Si-Al-O-N glass (cation ratio Si:Al = 71:29, N/(N+O) = 0.39) by ML-DFT (r2SCAN) (remark: a learned potential made the glass) -> formation energy -2.15 eV/atom
Ga–Ge–Se glass (20 at.% Ga, 16 at.% Ge and 64 at.% Se) by ML-r2SCAN+D3 (remark: a learned potential made the glass) -> formation energy -0.37 eV/atom
SiScOx glass (Si:Sc = 76:24) by ML-DFT (r2SCAN) (remark: a learned potential made the glass) -> formation energy -3.06 eV/atom
Ga–Ge–S glass (9 at.% Ga, 28 at.% Ge and 63 at.% S) by ML-r2SCAN+D3 (remark: a learned potential made the glass) -> formation energy -0.36 eV/atom
MgSiAlOx glass (Mg:Si:Al = 40:36:24) by ML-DFT (r2SCAN) (remark: a learned potential made the glass) -> formation energy -2.98 eV/atom
SiAlSrOx glass (Si:Al:Sr = 73:18:9) by ML-DFT (r2SCAN) (remark: a learned potential made the glass) -> formation energy -3.00 eV/atom
Si-Al-O-N glass (cation ratio Si:Al = 84:16, N/(N+O) = 0.3) by ML-DFT (r2SCAN) (remark: a learned potential made the glass) -> formation energy -2.28 eV/atom
AlYSiSrOx glass (Al:Y:Si:Sr = 62:22:9:7) by ML-DFT (r2SCAN) (remark: a learned potential made the glass) -> formation energy -3.29 eV/atom
As–Se glass (22 at.% As and 78 at.% Se) by ML-r2SCAN+D3 (remark: a learned potential made the glass) -> formation energy 0.04 eV/atom
TiSiScOx glass (Ti:Si:Sc = 43:42:15) by ML-DFT (r2SCAN) (remark: a learned potential made the glass) -> formation energy -3.04 eV/atom
Ge–Si–Se glass (41 at.% Ge, 14 at.% Si and 45 at.% Se) by ML-r2SCAN+D3 (remark: a learned potential made the glass) -> formation energy -0.11 eV/atom
SiMgSrOx glass (Si:Mg:Sr = 56:30:14) by ML-DFT (r2SCAN) (remark: a learned potential made the glass) -> formation energy -3.00 eV/atom
Ga–Sb–Te–Se glass (10 at.% Ga, 19 at.% Sb, 33 at.% Te and 38 at.% Se) by ML-r2SCAN+D3 (remark: a learned potential made the glass) -> formation energy -0.16 eV/atom
Ge-Mg-O-N glass (cation ratio Ge:Mg = 97:3, N/(N+O) = 0.18) by ML-DFT (r2SCAN) (remark: a learned potential made the glass) -> formation energy -1.79 eV/atom
Ge–Si–Sb–Te glass (5 at.% Ge, 60 at.% Si, 21 at.% Sb and 14 at.% Te) by ML-r2SCAN+D3 (remark: a learned potential made the glass) -> formation energy -0.04 eV/atom
Al–Ge–As–Te glass (23 at.% Al, 20 at.% Ge, 3 at.% As and 54 at.% Te) by ML-r2SCAN+D3 (remark: a learned potential made the glass) -> formation energy -0.18 eV/atom